1. RbInS2 (#140): ML-r2SCAN and r2SCAN+rVV10 ε∞ 4.39
2. Hf(0001) on bixbyite-structured In2O3(110): ML-r2SCAN+rVV10 with HSE06 band edges Schottky barrier to the conduction band -0.54 eV
3. amorphous Zr0.72Sr0.28O1.72: ML-r2SCAN+rVV10 (remark: a learned potential made the glass) volumetric mass density 5.10 g cm⁻³
4. S10H2N4O8Pb3 (C2/c): ML-r2SCAN+rVV10 electron band mass 3.8 m0